Hf(0001) in contact with ZrN(001) (rock salt type); ML-r²SCAN+rVV10 (remark: this method failed a lab check); contact angle 67 degrees
Fe(110) on Na2O(111) (antifluorite structure); ML-r²SCAN+rVV10 (remark: this method failed a lab check); contact angle 143 degrees
TiN(001) on TiSi(001) (FeB structure); ML-r²SCAN+rVV10 (remark: this method failed a lab check); contact angle 90 degrees
Os(0001) in contact with Ta-terminated TaN(0001) (tungsten carbide structure); ML-r²SCAN+rVV10 (remark: this method failed a lab check); contact angle 36 degrees
NiAl(110) in contact with W2C(101) (ζ-Fe2N type); ML-r²SCAN+rVV10 (remark: this method failed a lab check); contact angle 47 degrees
Ni(111) in contact with RhSi(001) (FeSi type); ML-r²SCAN+rVV10 (remark: this method failed a lab check); contact angle 58 degrees
Au(001) on TaSi2(10−11) (C40 structure); ML-r²SCAN+rVV10 (remark: this method failed a lab check); contact angle 2 degrees
Ba(110) on TiSi2(111) (C54 structure); ML-r²SCAN+rVV10 (remark: this method failed a lab check); contact angle 0 degrees
Ti(0001) in contact with Y2SiO5(001) (X2 oxyorthosilicate type); ML-r²SCAN+rVV10 (remark: this method failed a lab check); contact angle 102 degrees
Ta(110) in contact with Sr2TiO4(001) (K2NiF4 type); ML-r²SCAN+rVV10 (remark: this method failed a lab check); contact angle 117 degrees
CoAl(110) in contact with Li-terminated LiAlO2(101) (γ-LiAlO2 type); ML-r²SCAN+rVV10 (remark: this method failed a lab check); contact angle 136 degrees
Au(111) in contact with Al2SiO5(101) (andalusite type); ML-r²SCAN+rVV10 (remark: this method failed a lab check); contact angle 124 degrees
Bi(0001) on NbN(110) (rock salt structure); ML-r²SCAN+rVV10 (remark: this method failed a lab check); contact angle 0 degrees
Mg(0001) in contact with RhSi(110) (FeSi type); ML-r²SCAN+rVV10 (remark: this method failed a lab check); contact angle 0 degrees
In(101) in contact with SrO(001) (rock salt type); ML-r²SCAN+rVV10 (remark: this method failed a lab check); contact angle 65 degrees
Au(111) in contact with Nb2O5(111) (B-type pentoxide type); ML-r²SCAN+rVV10 (remark: this method failed a lab check); contact angle 124 degrees